Machine-learning estimates, not calculations

Compound; System; Theory; Remark; (4+/2+) transition level above the valence band [eV]
ferroelectric orthorhombic HfO2; bromine–fluorine complex (Br_O–F_O); ML-predicted HSE06; shallow levels aren't counted; 0.54